Estimated by a model fitted to DFT

* rutile germanium oxide [P4₂/mnm, No. 136], Pd hopping between interstitial positions, q = +2: ML-estimated r²SCAN migration barrier 1.04 eV
* fluorite-type calcium difluoride [Fm3̄m, No. 225], Hf hopping between interstitial positions, q = +4: ML-estimated r²SCAN migration barrier 2.91 eV
* rhombohedral lithium metatantalate [R3c, No. 161], Na hopping between interstitial positions, q = +1: ML-HSE06 migration barrier 1.56 eV
* zinc-blende indium monophosphide [F4̄3m, No. 216], Ag hopping between interstitial positions, q = +2: estimated r²SCAN migration barrier 0.6 eV
* 3C-carborundum [F4̄3m, No. 216], Si-vacancy-assisted migration of Si-site Ta, q = +3: surrogate HSE06 migration barrier 6.14 eV
* Ga2O3 [C2/m], Ta migration by the interstitial mechanism, β-phase, charge +1: ML-estimated r²SCAN migration barrier 1.22 eV
* ZrSiO4 [I41/amd], Cl migration by the vacancy mechanism, zircon-type, on O's site, paired with a vacancy of O, charge +1: ML-estimated r²SCAN migration barrier 4.15 eV
* HfO2 [Pca21], P migration by the vacancy mechanism, polar orthorhombic, on O's site, paired with a vacancy of O, charge +3: estimated HSE06 migration barrier 1.62 eV